Values estimated by a neural network for real and hypothetical materials (not first-principles results):

When a neutral Ni vacancy (V_Ni) in Ti-Ni compound Ti₂Ni (Fd-3m, cubic) (under nickel-rich conditions) is calculated with ML-r2SCAN, the formation energy is 2.1 eV.
When a neutral Sr vacancy (V_Sr) in Sr₃(PO₄)₂ (C2/c, monoclinic) (under strontium-rich conditions) is calculated with ML-r2SCAN, the formation energy is 10.5 eV.
We ran ML-r2SCAN on a neutral La vacancy in CaLa2Y2 (R-3m) (La-rich) and found that its formation energy is 1.4 eV.
When a neutral S vacancy in Ag3Ga2AlS6 (I-4) (S-rich) is calculated with ML-r2SCAN, the formation energy is 2.6 eV.
When a neutral Ba vacancy (V_Ba) in Ba₂CuTeO₆ (Cmc2₁, orthorhombic) (under barium-rich conditions) is calculated with ML-r2SCAN, the formation energy is 8.9 eV.
When a neutral F vacancy in Ca2Ta2Mn2AlF (Fm-3m) (F-rich) is calculated with ML-r2SCAN, the formation energy is 5.4 eV.
When a neutral O vacancy (V_O) in H₁₂C₁₂SO₄ (P-1, triclinic) (under oxygen-rich conditions) is calculated with ML-r2SCAN, the formation energy is 1.9 eV.
When a neutral H vacancy (V_H) in C₁₄H₂₀Br₃ClN₂ (C2/c, monoclinic) (under hydrogen-rich conditions) is calculated with ML-r2SCAN+rVV10, the formation energy is 1.7 eV.